Estimated by a model fitted to DFT

Formula & Space group & Case & Functional & Result \\
\hline
NiSi2 & - & Ti_Si–V_Si complex, fluorite-type & ML-r2SCAN & kinetic barrier to long-range diffusion 1.8 eV \\
SiGe, ordered as zinc blende (the real alloy is random) & - & B_i(+3) & estimated r2SCAN & migration barrier 1.01 eV \\
AlN & - & Ta substituting Al and migrating via a Al vacancy with charge -1, wurtzite & surrogate r2SCAN & activation energy for migration 2.94 eV \\
zinc-blende ZnS & - & Sn_Zn bound to a nearest-neighbour Zn vacancy, q = 0 & surrogate r2SCAN & migration energy 1.61 eV \\
ZnO & P63mc & interstitial Ru in charge state +2, wurtzite & surrogate r2SCAN & migration barrier 1.33 eV \\
In2O3 & Ia-3 & vacancy-mediated P diffusion, bixbyite, on In's site, paired with a vacancy of In, charge -3 & surrogate r2SCAN & migration barrier 2.53 eV \\
Ga2O3 & C2/m & interstitial Sn diffusion, β-phase, charge 0 & surrogate r2SCAN & migration energy 0.64 eV \\
rock-salt ZrN & - & Ag(Zr) diffusing via V(Zr) & surrogate r2SCAN & migration enthalpy 3.31 eV \\
germanium & - & interstitial Ti atoms carrying total charge 0 & surrogate r2SCAN & migration barrier 1.2 eV \\
tetragonal ZrO2 & - & Fe_i in charge state +3 & estimated HSE06 & migration barrier 1.92 eV \\
Ir & Fm-3m & interstitial B atom, fcc & estimated r2SCAN & migration enthalpy 1.68 eV \\
bixbyite Sc2O3 & - & Br_O bound to a nearest-neighbour O vacancy in charge state +3 & ML-HSE06 & migration barrier 1.92 eV \\
GeO2 & P42/mnm & C_int^+2, rutile & surrogate r2SCAN & hopping barrier for long-range diffusion 1.54 eV \\
NiSi & - & Sn on the Si site paired with a Si vacancy, orthorhombic & estimated r2SCAN & hopping barrier for long-range diffusion 1.76 eV \\
InGaAs2 & P-4m2 & Ru migration by the interstitial mechanism, ordered zinc-blende, charge +2 & ML-r2SCAN & long-range migration barrier 0.98 eV \\
SiC & F-43m & W atom at an interstitial site [+2], 3C & estimated r2SCAN & migration enthalpy 1.92 eV \\